Machine-learning estimates, not calculations

When P-3m1 BaMg2P2(0001) with a Pm-3m YZn(111) overlayer is calculated with ML-r2SCAN+rVV10 (remark: this method failed a lab check: work of separation), the ideal work of separation is 1.6 J m⁻².
We ran ML-r2SCAN+rVV10 on Cmcm ZrSi2(021) on Cmcm VB(010) and found that its ideal work of separation is 4.3 J m⁻².
When Fd-3m Gd2Sn2O7(110) with a Fd-3m YRh2(110) overlayer is calculated with ML-r2SCAN+rVV10 (remark: this method failed a lab check: work of separation), the ideal work of separation is 2.1 J m⁻².
We ran ML-r2SCAN+rVV10 on I4/mmm In(101) with an I4/mcm Fe2B(101) overlayer and found that its ideal work of separation is 2.1 J m⁻².
When Pm-3m ZrRu(111) with a Fm-3m HfC(100) overlayer is calculated with ML-r2SCAN+rVV10, the ideal work of separation is 3.2 J m⁻².
When Fm-3m Au(100) with a Fm-3m ScAs(100) overlayer is calculated with ML-r2SCAN+rVV10, the ideal work of separation is 1.7 J m⁻².
When Im-3m Nb(110) on Pnnm CrB4(001) is calculated with ML-r2SCAN+rVV10, the ideal work of separation is 4.9 J m⁻².
We ran ML-r2SCAN+rVV10 on Cmcm YGe(010) with a P-62m TaN(10-11) overlayer and found that its ideal work of separation is 2.5 J m⁻².
When I-42d CuAlS2(110) on F-43m AlP(110) is calculated with ML-r2SCAN+rVV10, the ideal work of separation is 1.8 J m⁻².
When P6222 NbGe2(0001) with a P63/mmc Dy(0001) overlayer is calculated with ML-r2SCAN+rVV10, the ideal work of separation is 3.2 J m⁻².
When P63/mmc Os(0001) on Pbcn W2C(010) is calculated with ML-r2SCAN+rVV10, the ideal work of separation is 5.7 J m⁻².
When P6/mmm ZrB2(11-20) with a Pnma PdGe(101) overlayer is calculated with ML-r2SCAN+rVV10, the ideal work of separation is 3.1 J m⁻².
We ran ML-r2SCAN+rVV10 on Ibam SiS2(100) with a P63mc BeO(0001)A overlayer and found that its ideal work of separation is 0.2 J m⁻².
We ran ML-r2SCAN+rVV10 on Fm-3m YH2(111) with a Fd-3m MgCu2(111) overlayer and found that its ideal work of separation is 2 J m⁻².
When Fm-3m DyH2(111) with a Cmcm VB(001) overlayer is calculated with ML-r2SCAN+rVV10, the ideal work of separation is 2.7 J m⁻².
When Fm-3m NbC(100) with a P-3m1 Ta2C(01-11) overlayer is calculated with ML-r2SCAN+rVV10, the ideal work of separation is 3.2 J m⁻².